{"compound": "HfZr3N2Se2", "space_group": "P3m1", "method": "ML-r²SCAN", "reflectance (550 nm) [%]": 51.0}